Every entry in this file is a machine-learned estimate of what the listed functional would return, not a calculated or measured result. Some random noise has been added.

Using surrogate DFT-HSE06, we find that the binding energy (positive if they attract) (between neutral defects) for the Coᵢ–Hfᵢ complex in α-Ge is about 1.7 eV.
Evaluating the attachment energy (one extra neutral interstitial joining a neutral cluster, positive if bound) for the O interstitial held at a vacancy decorated with two Si on adjacent substitutional sites in diamond-cubic germanium with surrogate DFT-HSE06 gives 3.5 eV.
Here the pairwise binding energy for a complex of La substituting for W and Nb at a site normally held by W at nearest-neighbour separation in 1L WSe₂ (remark: all defects neutral) is given by surrogate DFT-HSE06 as about 0.76 eV.
Applied to the carbon–oxygen complex (C$_\text{P}$–O$_\text{P}$) in indium(III) phosphide, surrogate DFT-HSE06 gives the binding energy (neutral pair from neutral constituents, > 0 is attractive) as about 1.05 eV.
Applied to the (As$_\text{Zn}$ + Va$_\text{Zn}$) complex in B4 ZnO, surrogate DFT-HSE06 gives the binding energy E$_b$ for neutral pair from neutral constituents (positive if bound) as 3.80 eV.
We consider interstitial O next to interstitial Zn in alpha-SnO (P4/nmm), for which the surrogate DFT-HSE06 binding energy (positive if they attract) (between neutral defects) is 0.4 eV.
Property: impurity-modified work of separation; system: NiAl (110) on N-terminated ε-Fe2N-type Ta₂N (1̄21̄1) with a sheet density of 8.8e14 N atoms per cm² trapped beneath the film (remark: not checked against measurements); surrogate DFT-r2SCAN value: about 2.0 J m⁻².
For the trap binding energy (last interstitial only, all species neutral, positive if trapped) for the defect in diamond cubic Si (Fd-3m) made by adding an extra Cr atom between lattice sites to a monovacancy with three C substituted in its first shell, the surrogate DFT-HSE06 value is 2.9 eV.
According to surrogate DFT-r2SCAN, the work of adhesion (energy per area to part the interface into relaxed surfaces, leaving the impurity where the energy is lower) for Pt (111) in contact with A-type sesquioxide-type La₂O₃ (0001) across an interface containing 6.4 atoms/nm² of O (remark: not checked against measurements) equals about 1.0 J m⁻².
The surrogate DFT-HSE06 value of the pair binding energy (neutral pair from neutral constituents, isolated defects minus complex) for a pair made of an O-for-Si substitution and a H-for-Si substitution in zinc blende Si0.5Ge0.5 (an ordered alloy) is 1.8 eV.
The E_bind (neutral pair from neutral constituents, positive = bound) that surrogate DFT-HSE06 assigns to the nickel–strontium complex (Ni_{Ge}–Sr_{Ge}) in zinc-blende SiGe (modeled as an ordered alloy) is 1.3 eV.
Our surrogate DFT-HSE06 estimate of the association energy for neutral defects (energy cost of separating the pair) for the Mg_Si–Be_Ge center in zinc-blende Si0.5Ge0.5 (F-43m, ordered alloy) is 0.90 eV.
The segregation energy (energy change on moving the dopant from inside the semiconductor to its most stable interface site) for the Se_Si substitutional defect located at the Si (001)/a-SiO₁.₂₂N₀.₅₂ boundary (remark: an idealized interface; a learned potential made the glass), according to surrogate DFT-r2SCAN, is about -0.4 eV.
Entry for a layer of Zn (0001) on a substrate of β-YF3-type YF₃ (010) with Si impurities at 1.1e15 cm⁻² sandwiched between them (remark: this method failed a lab check: a work of adhesion's change between two substrates): surrogate r2SCAN+rVV10 work of adhesion (energy per area to part the interface into relaxed surfaces, leaving the impurity where the energy is lower) = about 0.37 J m⁻².
For reference, the surrogate DFT-r2SCAN interfacial work of separation for Nb (110) bonded to Ta-terminated CuAl2-type Ta₂B (001) with 3/4 ML of B in between (remark: not checked against measurements) is about 5.4 J m⁻².
System: one Na atom in an interstitial position at the interface of Zr₅Te₄ on Si (001) (remark: an idealized interface); functional: surrogate DFT-r2SCAN; bulk-to-interface segregation energy: -1.88 eV.
According to surrogate DFT-HSE06, the pairing energy (neutral pair from neutral constituents, positive means attraction) for Zr$_{\mathrm{i}}$-Ti$_{\mathrm{La}}$ in hexagonal La$_2$O$_3$ equals 1.36 eV.
